Ti5Sb [P-3c1] by ML-r2SCAN → phonon-limited resistivity at 300 K 125 μΩ cm
trigonal Ce2HfN3 [P-3m1, #164] by ML-r2SCAN → phonon-limited resistivity at 300 K 31.7 μΩ cm
Sc4Ir7Ge6 [Im-3m] by ML-PBEsol → phonon-limited resistivity at 300 K 52 μΩ cm
orthorhombic WTiO4 [Cmmm, #65] by ML-r2SCAN → phonon-limited resistivity at 300 K 33.1 μΩ cm
tetragonal Cr2BaN2 [I4/mmm, #139] by ML-PBEsol → phonon-limited resistivity at 300 K 47 μΩ cm
monoclinic As18P12Pd5Ru5 [P2/c, #13] by ML-r2SCAN → phonon-limited resistivity at 300 K 84 μΩ cm
tetragonal Ru5WTa2B2 [P4/mbm, #127] by ML-r2SCAN → phonon-limited resistivity at 300 K 51 μΩ cm
Ca2LaGaN [P-421m] by ML-r2SCAN → phonon-limited resistivity at 300 K 69 μΩ cm